Estimates for ideal, clean interfaces

With ML-r2SCAN+rVV10, we obtain for LiGa (111)/GaP (110) (remark: this method failed a lab check: work of separation) a W_sep of 1.01 J m-2. With ML-r2SCAN+rVV10, we obtain for HfB2 (10-11)/LaTe (100) a W_sep of 2.26 J m-2. Calculations on Pt (111)/CuInSe2 (110) with ML-r2SCAN+rVV10 (remark: this method failed a lab check: work of separation) yield a W_sep of 1.68 J m-2. Calculations on Fd-3m ZnAl2S4(111) on P-3m1 SrZn2As2(0001) with ML-r2SCAN+rVV10 yield a W_sep of 0.96 J m-2.